# Properties predicted by machine learning for known or invented materials (not first-principles results)

compound  space group  theory  single-crystal elastic constant C11 [GPa]
Cu4Zn  I4/m, No. 87  ML-r²SCAN  209
radium fluoride (RaF2)  Fd-3m, No. 227  ML-r²SCAN  81
Ca2Pd6MgAs  R-3m, No. 166  ML-r²SCAN  133
V7Ru  I4/mmm, No. 139  ML-r²SCAN  313
Ni10GeSbAsP  P4mm, No. 99  ML-r²SCAN  279
Nb3V6BiAs2O24  P1  ML-r2SCAN+U  133
Er2SiO4Se  Pbcm, No. 57  ML-r²SCAN  224
YZrCo2  P4/mmm, No. 123  ML-r²SCAN  197
LaGa3Ge  I4mm  ML-r²SCAN  88
Sc2CrTi5Fe2  P4/mbm, No. 127  ML-r²SCAN  157
Ba2Ca3LaTe4Se2  C2/m, No. 12  ML-r2SCAN+rVV10  76
Ti7InNiBi3  P-62m, No. 189  ML-r²SCAN  178